Properties predicted by machine learning for possibly hypothetical materials (not simulated directly):

When Pb(111) on YF3(111) (β-YF3 structure) is calculated with ML-r²SCAN+rVV10 (remark: this method failed a lab check), the ideal work of separation (W_sep) is 0.33 J/m^2. When Y₂InSc₃N₃ [C2/m] is calculated with ML-r2SCAN meta-GGA, the formation energy per atom is -1.54 eV/atom. When alumina with a W₃Rh metal gate is calculated with ML-r2SCAN meta-GGA (remark: a learned potential made the glass; this method failed a lab check), the EWF is 4.26 eV. When monolayer MoSe2 on ZrSiS is calculated with ML-r²SCAN+rVV10 with HSE06 band edges (remark: this method failed a lab check), the electron Schottky barrier is 1.06 eV. We ran ML-HSE06 hybrid DFT on Cs₈Pb₇HgBr₂₄ [P1̄] and found that its predicted bandgap energy is 1.72 eV. We ran an ML model of the study of a defect (r²SCAN, against HSE06's band edges) on Bi at an interstitial site (Biᵢ) in Sc₃IrO₆ [R3̄] (remark: further charges may be stable) and found that its mid-gap defect formation energy in the most favourable chemical-potential limit is 6.05 eV. We ran ML-r²SCAN+rVV10 on the (10-1) surface of Pb2GeTe2S2 [P21/m] and found that its ionization energy is 4.87 eV. When amorphous Ge₅₁Sb₁₆Se₃₃ is calculated with ML-r²SCAN+rVV10 (remark: a learned potential made the glass), the energy of formation ΔEf is -0.01 eV/atom. When Ca₂MgPb₃O₁₂(103) [I4mm] is calculated with ML-r2SCAN meta-GGA, the ionization energy is 5.83 eV. When Ba₃SrGa₁₂Cu₃₆Ag₄ [R3m] is calculated with ML-r2SCAN meta-GGA, the predicted bandgap energy is 0.00 eV. We ran an ML model of a dielectric-dependent hybrid with spin–orbit coupling on β-Al₀.₇₅In₀.₅Ga₀.₇₅O₃/β-Ga₀.₇₅Al₁.₂₅O₃, strained to β-Ga₂O₃ (001) (remark: this method failed a lab check) and found that its Ec(second layer) - Ec(first layer) is 1.03 eV. We ran ML-r2SCAN meta-GGA on the titanium monosilicide/aluminum antimonide (110) interface and found that its interfacial energy σ is 1.28 J/m^2. When amorphous 34.6Y₂O₃–19.2B₂O₃–38.5SiO₂–7.7ZrO₂ (mol%) is calculated with ML-r²SCAN+rVV10 (remark: a learned potential made the glass), the mass per unit volume is 3.96 g/cm³. When amorphous Si₇₉N₁₇H₄ (2.479 g/cc) is calculated with ML-r²SCAN+rVV10 (remark: a learned potential made the glass), the energy of formation ΔEf is -0.06 eV/atom. When ruthenium aluminide (110) deposited on strontium molybdate (112) is calculated with ML-r²SCAN+rVV10 with HSE06 band edges, the electron Schottky barrier is 0.99 eV. When Cs₂RbRh₃F₁₂ [R3̄m] is calculated with ML-r²SCAN+rVV10, the mh is 8.2 m₀. When manganese in silver at 550 K is calculated with ML-r2SCAN meta-GGA, the GB segregation free energy is -0.01 eV. We ran ML-DD-RSH-CAM on a P-on-Al antisite (P(Al)) in In₇AlP₈ [F4̄3m] (remark: further charges may be stable) and found that its ε(-/0) − Ev is 1.76 eV. We ran ML-r²SCAN+U on Ca₄MgO₅(101̄7) [R3̄m] (from the bulk band edges) and found that its ionization energy is 4.43 eV. We ran ML-r²SCAN+U on V₆B₁₄O₂₅NI [R3] and found that its formation energy per atom is -2.46 eV/atom. When P-3m1 SnS2(0001) on Fm-3m ThSe(100) is calculated with ML-r²SCAN+rVV10 (remark: this method failed a lab check), the separation work is 2.03 J/m^2. We ran ML-r2SCAN meta-GGA on YPdIn₂ [Cmcm] and found that its average linear thermal expansion coefficient at 300 K is 13.7 ×10⁻⁶ K⁻¹. We ran ML-RPBE on Mn₄Be(110) [Pm3̄m] and found that its Ead of O using RPBE is -1.40 eV. We ran ML-RPBE on HfNi₄Ge₂(0001) [P6₃/mcm] and found that its Ead of H using RPBE is -0.71 eV. We ran ML-r2SCAN meta-GGA on TcO(PO₄) [P4/n] and found that its electron effective mass m* is 2.9 m₀. When SnGe₂Si(101) [I4̄2d] is calculated with ML-r2SCAN meta-GGA, the meta-GGA (r2SCAN) adsorption energy for *O is -0.80 eV. When the interchange of one As atom and one Rh atom in SrRh₅As₃ [Cmcm] (charge: 0) is calculated with ML-r2SCAN meta-GGA, the formation energy of a close antisite pair is 2.66 eV. When Tl₂CuCl₃Br [Amm2] is calculated with ML-r²SCAN+rVV10, the electron effective mass m* is 4.6 m₀. We ran ML-r²SCAN+rVV10 on a two-layer BiSeCl slab (remark: this method failed a lab check) and found that its interfacial work of separation is 0.247 J/m^2. When C₉H₁₈S₂Sn [Fm3̄m] is calculated with ML-HSE06 hybrid DFT, the predicted bandgap energy is 3.94 eV. When Cmcm VB(010) on F-43m GaP(100) is calculated with ML-r²SCAN+rVV10 with HSE06 band edges (remark: this method failed a lab check), the electron Schottky barrier is 1.47 eV. When NaPdF3 [P21/m] is calculated with ML-HSE06 hybrid DFT, the predicted bandgap energy is 3.04 eV.